DyRhZn2 intermetallic (P3m1), (11-20) surface
functional: ML-r2SCAN
work function: 3.79 eV

Hf5Al3 (C2/m), (110) surface
functional: ML-r2SCAN
work function: 3.96 eV

Co2Fe6Ba2As6P(010) (P1)
functional: ML-r2SCAN
work function: 3.33 eV

Sc2MnNi6Ru3 intermetallic (Pmmn), (001) surface
functional: ML-r2SCAN
work function: 4.36 eV

RuNi intermetallic (Pmma), (111) surface
functional: ML-PBEsol
work function: 5.09 eV

AcCoC (actinium cobalt carbide) (P4_2/mmc), (101) surface
functional: ML-PBEsol
work function: 2.62 eV

Cd3TaO (cadmium tantalum oxide) (Cmcm), (130) surface
functional: ML-r2SCAN+rVV10
work function: 4.06 eV

VFe14Al intermetallic (Cmmm), (010) surface
functional: ML-r2SCAN
work function: 4.74 eV